# Machine-learning estimates

Crystal  Theory  Remark  n-type SBH [eV]
Fe(100) (Im-3m) on top of MoS2(0001) (P6_3/mmc)  ML-r2SCAN+rVV10 with HSE06 band edges  this method failed a lab check  0.61